In place of calculations or measurements, all entries below give a machine-learned model's estimate of what the named method would yield. Some random noise has been added.

[ML-DFT-HSE06] The pairing energy for neutral pair from neutral constituents (energy released on pairing) for a Pd substitutional on Ge paired with a F substitutional on Ge (Pd(Ge)–F(Ge)) in zincblende Si0.5Ge0.5 (chemically ordered alloy) is 0.8 eV.
In this work, the binding energy (positive if they attract) (between neutral defects) for B in an interstitial position next to Zn in an interstitial position in zinc-blende SiGe (ordered alloy structure) at the ML-DFT-HSE06 level is 2.0 eV.
The ML-DFT-HSE06 prediction for the neutral-interstitial binding energy of one chlorine atom in an interstitial position held at the Se2V cluster in diamond cubic elemental silicon (Fd-3m, No. 227) is about 4.07 eV.
For Ag on Ge's site next to Bi on Ge's site in zinc-blende SiGe (F-43m, an ordered alloy), the ML-DFT-HSE06 association energy (neutral pair from neutral constituents, energy released on pairing) is 1.06 eV.
System: the defect in diamond cubic Si (No. 227) made by adding the S_i defect to a dopant-vacancy complex of composition BV (remark: all defects neutral); functional: ML-DFT-HSE06; interstitial trapping energy: 5.6 eV.
For the interstitial trapping energy (energy before capture minus energy after, neutral charge states throughout) for a cluster of three Sn substituted next to a vacancy in silicon (Si) with a single zirconium interstitial attached, the ML-DFT-HSE06 value is 2.05 eV.
The stepwise interstitial binding energy for an extra platinum atom between lattice sites bound to a vacancy with two Sb on neighbouring lattice sites in germanium (remark: all defects neutral), according to ML-DFT-HSE06, is 2.9 eV.
